Formula  Theory  Remark  Result
KNbO3/SrZr0.25Ge0.75O3 on SrSn0.5Ti0.5O3(001)  an ML model of a dielectric-dependent hybrid + spin-orbit coupling  this method failed a lab check  valence band discontinuity ΔE$_v$ (positive if higher in KNbO$_3$) 0.02 eV
interface of β-Al$_{0.75}$Ga$_{1.25}$O$_3$ with β-Al$_{1.25}$In$_{0.25}$Ga$_{0.5}$O$_3$ on β-Al$_{1.25}$Ga$_{0.75}$O$_3$(001)  an ML model of a dielectric-dependent hybrid + spin-orbit coupling  this method failed a lab check  valence band discontinuity ΔE$_v$ (positive if higher in β-Al$_{0.75}$Ga$_{1.25}$O$_3$) 0.09 eV